formula	symmetry	functional	remark	top zone-centre optical mode [cm^-1]
orthorhombic SnGa4O7	Pmn21	ML-r2SCAN	without LO-TO splitting	824
NaGeAs	P63mc	ML-r2SCAN	without LO-TO splitting	274
La2O2(SO4)	C2/c	ML-r2SCAN	without LO-TO splitting	1172
orthorhombic IrMgBa3O6	Pbcn	ML-PBEsol+U	without LO-TO splitting	633
cubic AlSbSO3	F-43m	ML-r2SCAN	without LO-TO splitting	864
orthorhombic barium nickel tungstate	Pmn21	ML-PBEsol+U	without LO-TO splitting	829
Mg6Ni16Ge7	Fm-3m	ML-r2SCAN	without LO-TO splitting	326
monoclinic CdInBSnN4	Pc	ML-r²SCANh	without LO-TO splitting	947
LiCu2TaSe4	Ama2	ML-r²SCAN+rVV10	without LO-TO splitting	352
AgZr2(NbO4)3	R-3c	ML-r2SCAN	without LO-TO splitting	919
orthorhombic MnNi2O4	Cmmm	ML-r²SCAN+U	without LO-TO splitting	627
monoclinic Bi2Al2LaSbO9	C2/m	ML-r²SCAN+U	without LO-TO splitting	792